{"formula": "orthorhombic Ba2HfMgS5", "sg": "Cmc21, orthorhombic", "xc": "ML-r2SCAN+rVV10", "Poisson's ratio": 0.27}
{"formula": "tetragonal MnRu14Sb", "sg": "P4/mmm, tetragonal", "xc": "ML-r²SCAN", "modulus of elasticity in tension [GPa]": 409}
{"formula": "trigonal CdO6Sb2", "sg": "P-31m, trigonal", "xc": "ML-r2SCAN shifted to the HSE06 gap", "long-wavelength birefringence": 0.06}
{"formula": "rhombohedral Bi6I12PtSn", "sg": "R-3, rhombohedral", "xc": "ML-r2SCAN+rVV10", "splitting between the lowest and second-lowest conduction bands [eV]": 0.1}
{"formula": "rhombohedral Ba3O9Te2", "sg": "R-3c, rhombohedral", "xc": "ML-r²SCAN", "phonon contribution to the Helmholtz free energy (T = 100 K) [meV per atom]": 56}
{"formula": "tetragonal Ga2Ir3Zn", "sg": "P4/mmm, tetragonal", "xc": "ML-r²SCAN", "reflectance dip wavelength [nm]": 616}
{"formula": "orthorhombic AsMg5Rh6", "sg": "Immm, orthorhombic", "xc": "ML-r²SCAN", "reflectance at a wavelength of 450 nm [%]": 51}
{"formula": "cubic InLi2Pd", "sg": "F-43m, cubic", "xc": "ML-r²SCAN", "interband ε2 at 5 eV": 3.8}
{"formula": "monoclinic Cr2Mg2N11Sc4Ta2", "sg": "C2/m, monoclinic", "xc": "ML-r²SCAN", "longitudinal sound velocity [km s⁻¹]": 8.2}
{"formula": "orthorhombic ordered CuIn0.5Al0.5S2", "sg": "Cmc21, orthorhombic", "xc": "ML-r2SCAN + SOC", "spin-splitting parameter α of the conduction band [eV Å]": 0.073}
{"formula": "cubic AuMoNa2", "sg": "F-43m, cubic", "xc": "ML-r²SCAN", "visible light transmission (VLT) through a 10 nm film [%]": 24}
{"formula": "orthorhombic B3CrMn", "sg": "Cmcm, orthorhombic", "xc": "ML-r²SCAN", "energy of the lowest non-ferromagnetic order relative to the ferromagnetic state [meV per magnetic atom]": -37}
{"formula": "amorphous Co-B-Ti (34 at.% B and 24 at.% Ti, balance Co)", "xc": "ML-r²SCAN", "remark": "a learned potential made the glass", "mean number of nearest neighbours": 12}
{"formula": "tetragonal Al11Ga12Ge2La10Pt6Zn9", "sg": "P4/mmm, tetragonal", "xc": "ML-r²SCAN", "reflectance at a wavelength of 550 nm [%]": 58}
{"formula": "hexagonal C2GeHf3", "sg": "P63/mmc, hexagonal", "xc": "ML-r²SCAN", "remark": "probably metallic, and in good metals electrons carry most of the heat", "minimum lattice thermal conductivity [W/(m K)]": 1.1}
{"formula": "tetragonal Th2MnPtC2H2", "sg": "P42/mnm, tetragonal", "xc": "ML-r²SCAN", "calculated density [g/cm3]": 11}